Surrogate-model predictions

estimated r2SCAN+rVV10 run on Ti₈C₅(01-15)/Ti(0001) interface finished: work of separation W_sep = 4.34 J/m^2
estimated r2SCAN+rVV10 run on Ta₃B₂(110)/Na(110) interface finished: work of separation W_sep = 1.56 J/m^2
estimated r2SCAN+rVV10 run on Li(110)/ZrO₂(100) (polar orthorhombic hafnia structure) (remark: this method failed a lab check: a work of adhesion's change between two substrates) finished: work of separation W_sep = 1.57 J/m^2
estimated r2SCAN+rVV10 run on Pm-3m BaMoO3(111) on Fm-3m Pt(110) finished: work of separation W_sep = 4.16 J/m^2
estimated r2SCAN+rVV10 run on R-3m RbSmSe2(0001) on R-3m Sr3V2O8(01-12) finished: work of separation W_sep = 0.42 J/m^2
estimated r2SCAN+rVV10 run on Pt₃Si(110)/KAgO(101) interface (remark: this method failed a lab check: work of separation) finished: work of separation W_sep = 1.13 J/m^2
estimated r2SCAN+rVV10 run on Pr₂O₂Se(01-11)/tetragonal PbTiO₃(100) interface finished: work of separation W_sep = 1.52 J/m^2
estimated r2SCAN+rVV10 run on Fm-3m Co(111) on Fm-3m PtIn2(110) finished: work of separation W_sep = 2.7 J/m^2
estimated r2SCAN+rVV10 run on Cr(110)/ferroelectric orthorhombic ZrO₂(110) interface (remark: this method failed a lab check: work of separation) finished: work of separation W_sep = 2.39 J/m^2
estimated r2SCAN+rVV10 run on α-W(100)/TbTe(100) interface finished: work of separation W_sep = 2.66 J/m^2
estimated r2SCAN+rVV10 run on V(100)/Ni₃Sn₄(100) interface finished: work of separation W_sep = 3.79 J/m^2
estimated r2SCAN+rVV10 run on Ni₃P(110)/AlSb(110) interface (remark: this method failed a lab check: work of separation) finished: work of separation W_sep = 1.66 J/m^2
estimated r2SCAN+rVV10 run on Ni(111)/Ni₃P(101) interface finished: work of separation W_sep = 3.8 J/m^2
estimated r2SCAN+rVV10 run on V₃B₂(100)/ZnGeAs₂(110) interface (remark: this method failed a lab check: work of separation) finished: work of separation W_sep = 2.67 J/m^2
estimated r2SCAN+rVV10 run on P-3m1 Ta2C(01-11) on Pnnm InS(101) (remark: this method failed a lab check: work of separation) finished: work of separation W_sep = 2.33 J/m^2
estimated r2SCAN+rVV10 run on PdCoO₂(01-12)/AgScO₂(0001) interface (remark: this method failed a lab check: work of separation) finished: work of separation W_sep = 1.21 J/m^2
estimated r2SCAN+rVV10 run on Bi₄Se₃(0001)/Nb₃Ge(100) interface finished: work of separation W_sep = 2.37 J/m^2
estimated r2SCAN+rVV10 run on AlB2-type YSi₂(11-20)/NiSi₂(110) interface finished: work of separation W_sep = 1.46 J/m^2
estimated r2SCAN+rVV10 run on CaWO₄(112)/Ta₂O₅(110) interface finished: work of separation W_sep = 0.75 J/m^2
estimated r2SCAN+rVV10 run on Ho(0001)/CsN₃(112) interface (remark: this method failed a lab check: work of separation) finished: work of separation W_sep = 1.56 J/m^2
estimated r2SCAN+rVV10 run on Al(110)/ilmenite-type CaSnO₃(01-12) interface (remark: this method failed a lab check: work of separation) finished: work of separation W_sep = 1.63 J/m^2
estimated r2SCAN+rVV10 run on P3121 GeO2(10-11) on P-3m1 Mg3Nb6O11(10-10) finished: work of separation W_sep = 2.54 J/m^2
estimated r2SCAN+rVV10 run on V₃Sn(100)/Pt(110) interface finished: work of separation W_sep = 5.38 J/m^2
estimated r2SCAN+rVV10 run on Pnma CoB(001) on Pm-3n W(111) finished: work of separation W_sep = 5.58 J/m^2